Estimates, from a fitted model

# ML-estimated bulk modulus [GPa]; ML-estimated Debye θ [K]; ML-estimated elastic modulus [GPa]; ML-estimated thermal conductivity [W/(m K)]; ML-estimated CTE [10⁻⁶/K]
Zn0.98Te0.02O | 140 417 115 21.6 4.4
MnCuO3 | 128 469 162 4.83 9.0
Fe3In4S9 | 50 249 57 2.30 12.3
Rb2PdRhI9 | 12.9 105 15.1 0.461 33.6
Ba2MnRe6O24 | 37.5 235 48.1 1.98 12.3
In0.1Sn0.9Te | 37.5 190 54 1.58 19.3
NaAl(GeO3)2 | 115 579 167 5.4 7.8
BaMnN9 | 32.5 265 37.4 2.25 22.8
Fe0.943Os0.08Sb | 98 314 150 2.83 13.8
Tm2Te2S7 | 39.0 215 51 1.82 14.1
Li(FeSb3)4 | 92 297 124 1.74 14.4
FeCoO2 | 164 460 151 7.6 10.0
TiCrO4 | 149 606 200 4.54 7.7
Fe0.85Mn0.15O | 150 447 136 3.68 12.3
SbSe | 39.8 191 45.7 1.03 18.4
Li4ZrSi2 | 48.9 453 79 2.68 19.6